Rough figures, taken from calculations and perturbed at random.

Question: For Zn interstitial migration in zinc-blende GaP (q=+2), what is the 3D migration barrier in approximate r²SCAN? Answer: 0.7 eV.
Using approximate r²SCAN, we find that the 3D migration barrier for Cu interstitial migration in bixbyite In2O3 (q=+1) is about 0.57 eV.
We consider Fe interstitial migration in monoclinic ZrO2 (q=0, unpaired electrons: 2), for which the approximate r²SCAN migration barrier within the (1 0 0) plane is 1.92 eV.
The Em along [0 0 1] for P interstitial migration in ordered ferroelectric Hf0.5Zr0.5O2 (q=-1), according to approximate r²SCAN, is 1.21 eV.
Note on Ge migration by the vacancy mechanism in W (Im-3m, bcc, on W's site, paired with a vacancy of W): 3D migration barrier with approximate r²SCAN is about 2.25 eV.
The predicted 3D migration barrier for O interstitial migration in zinc-blende BN (q=0), using approximate r²SCAN, is 2.38 eV.
The approximate r²SCAN data give the 3D migration barrier for diffusion of O-site S via O vacancies in anatase TiO2 (q=+2) as about 1.85 eV.
In this work, the migration barrier within the (0 0 1) plane for Cl interstitial migration in anatase TiO2 (q=-1) at the approximate HSE06 level is about 0.92 eV.
For K interstitial migration in β-Ga2O3 (q=+1), the approximate HSE06 Em along [0 1 0] is 0.3 eV.
The value we adopt for the approximate r²SCAN Em along [1 -1 0] of Sb interstitial migration in rutile SnO2 (q=+3) is about 1.93 eV.
System: W interstitial migration in ordered crystalline InGaZnO4 (q=+6) (remark: In r2SCAN a form with the displaced host atom further from the guest, or the host further rearranged, lies up to 2.0 eV below the lowest compact form); functional: approximate HSE06; Em along [0 1 0]: about 1.71 eV.
